Properties predicted by machine learning for real and hypothetical materials

Q: What does ML-HSE06 give for CrFeRu4O10 in P-1?
A: The estimated band gap is 0.54 eV.

Q: What does ML-HSE06 give for Rb2Li2NpS4 in C2/m?
A: The estimated band gap is 2.61 eV.

Task: estimate the ML-HSE06 result for SrMgN in Cmcm.
Answer: estimated band gap 0.00 eV

Task: estimate the ML-HSE06 result for RuOs3S6 in P6322.
Answer: estimated band gap 0.12 eV